Machine-learning estimates for real and hypothetical materials (not simulated directly):

At the ML-r²SCAN level, cubic magnesium nitride (remark: without LO-TO splitting) shows a highest optical phonon frequency at Γ of 624 cm⁻¹. At the ML-HSE06 with spin–orbit coupling level, Al0.75Ga0.25P/InP on In0.125Ga0.875As(001) (remark: this method failed a lab check) shows a conduction band step from Al0.75Ga0.25P to InP of 0.00 eV.